Predictions of a model fitted to DFT for real and hypothetical materials:

Within ML-r2SCAN meta-GGA, the (100) surface of Ho2Mg2Sn (space group P42/mnm) is found to have a work function of 3.44 eV.
fcc Ag (110) on monoclinic AlWO4 (20-1) was studied in ML-r²SCAN+rVV10 (remark: this method failed a lab check), where its work of separation equals 0.88 J/m².
Within ML-r²SCAN+rVV10, a-Nb0.6Ta0.26Ti0.14O2.43 (remark: a learned potential made the glass) is found to have a Young's modulus of 77 GPa.
Within ML-r²SCAN+rVV10, monoclinic Ba2ThMg2Bi4 (space group P21) is found to have a mean lattice thermal conductivity with one isotope of each element at 300 K by the Boltzmann equation in r2SCAN of 1.46 W/(m K).